A fitted model's guesses.

amorphous Si76Y24 oxynitride with 34% N was studied in ML-DFT-r2SCAN (remark: a learned potential made the glass), where its estimated band gap including tail states equals 3.61 eV.

Within ML-r2SCAN+D3, a-Ge0.25Sb0.31Te0.38S0.06 (remark: a learned potential made the glass) is found to have an estimated band gap excluding tail states of 0.99 eV.

Within ML-DFT-HSE06, a-Ga0.11Sb0.36Te0.15S0.38 (remark: a learned potential made the glass) is found to have an estimated band gap excluding tail states of 1.74 eV.

Within ML-DFT-r2SCAN, a-Si0.77Al0.13Mg0.1O1.84 (remark: a learned potential made the glass) is found to have an estimated band gap including tail states of 4.75 eV.

amorphous Sb60Ta40 oxide was studied in ML-DFT-HSE06 (remark: a learned potential made the glass), where its estimated band gap including tail states equals 3.93 eV.

a-Te0.44Al0.37Sc0.19O1.72 was studied in ML-DFT-HSE06 (remark: a learned potential made the glass), where its estimated band gap including tail states equals 3.99 eV.

Within ML-DFT-r2SCAN, amorphous silicon strontium oxynitride (Sr/(Si+Sr) = 0.34, N/(N+O) = 0.21) (remark: a learned potential made the glass) is found to have an estimated band gap including tail states of 3.46 eV.

amorphous silicon tantalum aluminum oxynitride (Ta/(Si+Ta+Al) = 0.28, Al/(Si+Ta+Al) = 0.09, N/(N+O) = 0.24) was studied in ML-DFT-r2SCAN (remark: a learned potential made the glass), where its estimated band gap including tail states equals 2.62 eV.

amorphous silicon titanium aluminum scandium oxynitride (Ti/(Si+Ti+Al+Sc) = 0.33, Al/(Si+Ti+Al+Sc) = 0.19, Sc/(Si+Ti+Al+Sc) = 0.07, N/(N+O) = 0.4) was studied in ML-DFT-r2SCAN (remark: a learned potential made the glass), where its estimated band gap including tail states equals 2.05 eV.

Within ML-r2SCAN+D3, a-As0.42S0.58 (remark: a learned potential made the glass) is found to have an estimated band gap excluding tail states of 2.08 eV.

amorphous silicon yttrium scandium oxynitride (Y/(Si+Y+Sc) = 0.13, Sc/(Si+Y+Sc) = 0.03, N/(N+O) = 0.21) was studied in ML-DFT-r2SCAN (remark: a learned potential made the glass), where its estimated band gap including tail states equals 3.68 eV.

a-Si0.48La0.44Sc0.08O1.74 was studied in ML-DFT-r2SCAN (remark: a learned potential made the glass), where its estimated band gap including tail states equals 4.53 eV.

Within ML-DFT-r2SCAN, amorphous silicon magnesium oxynitride (Mg/(Si+Mg) = 0.31, N/(N+O) = 0.07) (remark: a learned potential made the glass) is found to have an estimated band gap including tail states of 3.87 eV.

Within ML-DFT-HSE06, amorphous Ge39As19S30Se12 (remark: a learned potential made the glass) is found to have an estimated band gap excluding tail states of 1.91 eV.

amorphous Si61Y24Ta15 oxide was studied in ML-DFT-r2SCAN (remark: a learned potential made the glass), where its estimated band gap including tail states equals 4.17 eV.

Within ML-DFT-r2SCAN, amorphous Si64Ti20Ta16 oxide (remark: a learned potential made the glass) is found to have an estimated band gap including tail states of 3.58 eV.